Surrogate-model predictions

estimated r2SCAN+rVV10 run on I4/mcm Hf2Si(101) on an I4/mcm Fe2B(001) substrate finished: work of separation = 4.03 J/m²
estimated r2SCAN+rVV10 run on Pnma PtSi(101) on F-43m AlAs(110) (remark: this method failed a lab check: work of separation) finished: work of separation = 1.53 J/m²
estimated r2SCAN+rVV10 run on Fm-3m Cu(100) on P21/m HfS3(001) (remark: this method failed a lab check: work of separation) finished: work of separation = 1.2 J/m²
estimated r2SCAN+rVV10 run on I-42m Ag2BaGeS4(100) on a P4/mmm K2PtCl4(100) substrate finished: work of separation = 0.25 J/m²
estimated r2SCAN+rVV10 run on P6/mmm LaZn5(0001) on P63/mmc Ta2AlC(0001) finished: work of separation = 4.36 J/m²
estimated r2SCAN+rVV10 run on Fd-3m Ge(110) on a Cm ScAl3N4(010) [wurtzite (11-20)] substrate finished: work of separation = 1.64 J/m²
estimated r2SCAN+rVV10 run on Bi(0001) on top of LaPO4(010) (remark: this method failed a lab check: a work of adhesion's change between two substrates) finished: work of separation = 0.31 J/m²
estimated r2SCAN+rVV10 run on C2/m Sr2Ru3O10(100) on a P-3m1 ZrS2(0001) substrate (remark: this method failed a lab check: work of separation) finished: work of separation = 0.39 J/m²
estimated r2SCAN+rVV10 run on Fd-3m YIr2(100) on a P63/mmc Os(0001) substrate finished: work of separation = 4.39 J/m²
estimated r2SCAN+rVV10 run on R-3m PdCoO2(01-15) on a Fm-3m Cs2SnCl6(111) substrate (remark: this method failed a lab check: work of separation) finished: work of separation = 0.71 J/m²
estimated r2SCAN+rVV10 run on Fm-3m Co2MnSn(100) on Fd-3m PrMg2(110) finished: work of separation = 3.13 J/m²
estimated r2SCAN+rVV10 run on Fm-3m Co2FeAl(111) on R-3m RbDyO2(0001) (remark: this method failed a lab check: work of separation) finished: work of separation = 0.41 J/m²
estimated r2SCAN+rVV10 run on Ir(111) on top of YAlO3(100) (remark: this method failed a lab check: a work of adhesion's change between two substrates) finished: work of separation = 1.45 J/m²
estimated r2SCAN+rVV10 run on Fd-3m YNi2(100) on a P6/mmm NbAu2(11-20) substrate finished: work of separation = 3.58 J/m²
estimated r2SCAN+rVV10 run on Pa-3 CuS2(110) on a Cmcm DyCl3(010) substrate (remark: this method failed a lab check: work of separation) finished: work of separation = 0.15 J/m²
estimated r2SCAN+rVV10 run on P4mm PbTiO3(210) on a P4/nmm BaZrN2(001) substrate finished: work of separation = 1.76 J/m²